triclinic C₁₂H₇BrN₂O₂S in P1̄, triclinic by ML-r2SCAN+rVV10 -> hole mass 6.5 m_e
tetragonal silver aluminum sulfide (AgAlS₂) in I4̄2d, tetragonal, Va_Al⁰ defect, Al-rich chemical potentials by ML-r2SCAN meta-GGA -> formation energy 6.20 eV